Neural-network predictions for materials that may not exist:

Calculations on K2SeS2O6 in P21/c with ML-r²SCAN yield an effective mass of holes of 11.7 m_0.
With an ML model of a dielectric-dependent hybrid + SOC, we obtain for AgTa0.25Nb0.75O3/CaHfO3 on PbSn0.75Ti0.25O3(001) (remark: this method failed a lab check) a conduction band discontinuity ΔEc (positive if higher in CaHfO3) of 3.12 eV.
Calculations on the C4MnN6(110) surface in P4_2/mnm, no. 136 with ML-r²SCAN yield an ionization energy of 6.24 eV.
Calculations on VSeO4·Ba2O in C2/c, no. 15 with ML-HSE yield a clamped-ion dielectric permittivity ε(∞) of 3.42.